Surrogate-model predictions

monoclinic HfO2 in P21/c, complex of tellurium replacing an oxygen atom and a lithium atom at an interstitial site
functional: estimated HSE06
remark: shallow levels aren't counted
ε(+5/+3) − E_V: 1.12 eV

zinc-blende GaAs, nearest-neighbour configuration of Al substituting for Ga and the Ga vacancy
functional: ML-estimated HSE06
remark: shallow levels aren't counted
ε(0/-1) referenced to the valence band edge: 0.24 eV

anatase TiO2, first-neighbour pair formed by the Ge_Ti substitutional defect and substitutional B on the Ti site
functional: ML-predicted HSE06
remark: shallow levels aren't counted
thermodynamic charge transition level (0/-1) from the valence band: 0.95 eV

4H-SiC, one Ga atom in place of a host C atom as a nearest neighbour of the Sc_Si substitutional defect
functional: ML-predicted HSE06
remark: shallow levels aren't counted
ε(+3/+2) referenced to the valence band edge: 0.1 eV

wurtzite AlN, Ti-on-Al substitution next to an interstitial Co atom
functional: ML-estimated HSE06
remark: shallow levels aren't counted
+3/+2 level, VBM-referenced: 0.93 eV

bulk 2H-WSe2, first-neighbour pair formed by Ti at a site normally held by W and a single Se vacancy
functional: ML-predicted HSE06
remark: shallow levels aren't counted
transition level above valence band (-1/-2): 0.79 eV

beta-Ga2O3 in C2/m, nearest-neighbor pair of a H interstitial and Mo at a Ga site
functional: estimated HSE06
remark: shallow levels aren't counted
ε(+2/+1) referenced to the valence band edge: 2.72 eV

α-Al2O3, Si at an Al site paired with interstitial Li
functional: ML-predicted HSE06
remark: shallow levels aren't counted
+2/0 level relative to the VBM: 6.12 eV

wurtzite GaN, Cd-on-Ga substitution adjacent to Hf on the Ga sublattice
functional: estimated HSE06
remark: shallow levels aren't counted
+1/0 charge-state transition energy above the VBM: 0.07 eV

bixbyite In2O3 in Ia-3, complex of the Te-on-O substitution and substitutional Cd on the In site at nearest-neighbour separation
functional: estimated HSE06
remark: shallow levels aren't counted
transition level above valence band (+5/+3): 0.97 eV

rutile SnO2, complex of a La_Sn substitution and a F atom at an interstitial site
functional: surrogate HSE06
remark: shallow levels aren't counted
+1/0 ionization level above the VBM: 0.39 eV

hexagonal La2O3, Ga_La substitution next to lithium replacing a lanthanum atom
functional: estimated HSE06
remark: shallow levels aren't counted
+1/0 charge-state transition energy above the VBM: 0.63 eV

diamond (C), 1NN complex of Lu occupying one C site with a single Mg atom replacing C
functional: surrogate HSE06
remark: shallow levels aren't counted
energy of the +2/+1 transition above the valence band top: 0.2 eV

tetragonal SrTiO3, first-neighbour pair formed by substitutional Al on the Ti site and C on the O sublattice
functional: ML-HSE06
remark: shallow levels aren't counted
thermodynamic -2/-3 level above the valence band: 2.89 eV

quartz (SiO2) in P3221, Li interstitial beside substitutional Na on the Si sublattice
functional: ML-estimated HSE06
remark: shallow levels aren't counted
ε(+2/+1) − E_V: 0.34 eV

diamond cubic Si in Fd-3m, Au substituting for Si paired with a Cl interstitial
functional: ML-HSE06
remark: shallow levels aren't counted
transition level above valence band (0/-1): 0.88 eV

monoclinic ZrO2 in P21/c, N substituting for O and Na occupying one Zr site side by side
functional: ML-estimated HSE06
remark: shallow levels aren't counted
transition level above valence band (-2/-4): 2.83 eV

2H-MoS2 in P63/mmc, complex of a C_S substitution and zinc at a molybdenum site
functional: ML-HSE06
remark: shallow levels aren't counted
transition level above valence band (-1/-2): 0.86 eV